Predictions of a model fitted to DFT for materials that may not exist (not calculations):

formula & functional & interface energy [J/m²] \\
\hline
interface between Er3Si5 and O-terminated diamond(001) & ML-r²SCAN & -3.76 \\